Surrogate-model predictions

body-centered cubic K(111)/hexagonal LiO(101̄0) junction by estimated r2SCAN+rVV10 (remark: this method failed a lab check: work of separation) → work of separation 1.32 J m-2